{"compound": "a-TiSiTaOx (Ti:Si:Ta = 51:32:17)", "method": "ML-DFT-HSE06", "remark": "a learned potential made the glass", "estimated band gap (tail states included) [eV]": 4.29}